Predictions of a model fitted to DFT for materials that may not exist (not calculations)

Task: estimate the ML-r²SCAN+rVV10 result for NaAgSc$_{2}$Se$_{4}$ (sodium silver scandium selenide) [P2$_{1}$/c].
Answer: G-modulus 28.1 GPa

Task: estimate the ML-r²SCAN, with HSE06's ε∞ result for Y$_{3}$FeO$_{6}$ (yttrium iron oxide) [Cmc2$_{1}$].
Answer: ε(0) 14.1

Task: estimate the ML-r²SCAN+rVV10 result for the Os(0001)/AlPO$_{4}$(10$\bar{1}$2) interface (remark: this method failed a lab check).
Answer: separation work 0.97 J/m2

Task: estimate the ML-r²SCAN with hybrid band edges result for Ca$_{0.3}$Zn$_{0.7}$O in contact with GaN (remark: a learned potential made the glass; this method failed a lab check).
Answer: electron barrier height -0.18 eV